compound, symmetry, system, theory, result
cubic AcP, "Fm3̄m, no. 225", -, ML-r²SCAN+rVV10, E-modulus 111 GPa
cubic Sc₁₅Ni, "Pm3̄m, no. 221", -, ML-r2SCAN, spin polarization ratio at the Fermi level -1 %
triclinic Eu₄H₂CBr₄F₂, "P1̄, no. 2", at 300 K, ML-r2SCAN, tunnelling contribution as a percentage of thermal conductivity 14.3
orthorhombic BaCa₂Sc₆O₁₂, "Ama2, no. 40", -, ML-r2SCAN, Froehlich coupling parameter of the electron polaron 3.05
tetragonal Ti₂Ga, "I4/mcm, no. 140", -, ML-r2SCAN, maximum plasma energy ħω_p 4.10 eV
K16Mo7O29, Pm, -, ML-r2SCAN, lattice vibrational free energy at 50 K 55.6 meV/atom
SrLaCo4B2C2, Cmcm, -, ML-r2SCAN, ε2^inter(3 eV) 11.7
cubic Zn₃FeP₆, "Pa3̄, no. 205", -, ML-r2SCAN, electron-polaron binding energy Eb 9 meV